| formula | symmetry | functional | A^U |
|---|---|---|---|
| BiAl(BO3)2 | P-31c | ML-r²SCAN | 0.94 |
| triclinic DyCoGa2 | P-1 | ML-r²SCAN | 0.87 |
| monoclinic La2BN3 | P2_1 | ML-r²SCAN | 0.36 |
| tetragonal BiAl2S4 | P4/nnc | ML-r2SCAN+rVV10 | 0.60 |